{"formula": "PuIBrF", "sg": "R3m, no. 160", "xc": "ML-r2SCAN+rVV10", "energy separation to the next conduction band of the same spin [eV]": 0.03}